Approximate values: calculated results with some random noise added.

This section concerns diffusion of Al-site Mo via Al vacancies in Al, whose solute-vacancy binding energy (positive = attractive) in approximate r2SCAN is 0.1 eV.
If approximate r2SCAN is used for diffusion of Ru-site Cr via Ru vacancies in Ru, the resulting solute-vacancy binding energy (positive = attractive) is 0.0 eV.
If you need the solute-vacancy binding energy (positive = attractive) for diffusion of Ti-site Sn via Ti vacancies in hcp Ti (P6_3/mmc, No. 194), approximate r2SCAN gives 0.1 eV.
Checked the approximate r2SCAN solute-vacancy binding energy (positive = attractive) for diffusion of Pt-site Mn via Pt vacancies in Pt (remark: In r2SCAN the guest polarises the host, so that the supercell has 16 Bohr magnetons at the lowest form, and 8 at the saddle) and got about 0.0 eV.
The approximate r2SCAN number for the solute-vacancy binding energy (positive = attractive) of diffusion of Ir-site Ru via Ir vacancies in Ir is about -0.09 eV.
According to approximate r2SCAN, the solute-vacancy binding energy (positive = attractive) for diffusion of W-site Pd via W vacancies in W equals 0.64 eV.
With the approximate r2SCAN functional, the solute-vacancy binding energy (positive = attractive) for diffusion of Rh-site vanadium via Rh vacancies in Rh works out to -0.14 eV.
With approximate r2SCAN, the solute-vacancy binding energy (positive = attractive) for diffusion of Pt-site Ni via Pt vacancies in Pt is about 0.00 eV.
Method: approximate r2SCAN; property: solute-vacancy binding energy (positive = attractive); structure: diffusion of Ti-site Cr via Ti vacancies in hcp Ti (P6_3/mmc, No. 194); value: 0.14 eV.
If approximate r2SCAN is used for diffusion of Ta-site Mn via Ta vacancies in bcc Ta (Im-3m, No. 229), the resulting solute-vacancy binding energy (positive = attractive) is 0.25 eV.
The approximate r2SCAN functional places the solute-vacancy binding energy (positive = attractive) for In migration by the vacancy mechanism in Ir (Fm-3m, fcc, on Ir's site, paired with a vacancy of Ir) at 0.27 eV.
Next is diffusion of Ni-site W via Ni vacancies in Ni, where approximate r2SCAN puts the solute-vacancy binding energy (positive = attractive) at about 0.0 eV.
Approximate r2SCAN puts the solute-vacancy binding energy (positive = attractive) for diffusion of Ni-site Zn via Ni vacancies in Ni at 0.1 eV.
Result for diffusion of Ti-site Cu via Ti vacancies in hcp Ti (P6_3/mmc, No. 194), approximate r2SCAN level, solute-vacancy binding energy (positive = attractive): 0.1 eV.
Going by approximate r2SCAN, the solute-vacancy binding energy (positive = attractive) for Zr migration by the vacancy mechanism in Au (Fm-3m, fcc, on Au's site, paired with a vacancy of Au) should be about 0.1 eV.
What does approximate r2SCAN give for the solute-vacancy binding energy (positive = attractive) of diffusion of Pt-site Si via Pt vacancies in Pt (remark: The final single points moved r2SCAN's barrier by -0.10 eV, so it depends on the k-points, or on which electronic state a run finds)? 0.14 eV.
This section concerns Al migration by the vacancy mechanism in Mo (Im-3m, bcc, on Mo's site, paired with a vacancy of Mo), whose solute-vacancy binding energy (positive = attractive) in approximate r2SCAN is 0.03 eV.
Checked the approximate r2SCAN solute-vacancy binding energy (positive = attractive) for diffusion of Mo-site Au via Mo vacancies in Mo and got 0.8 eV.
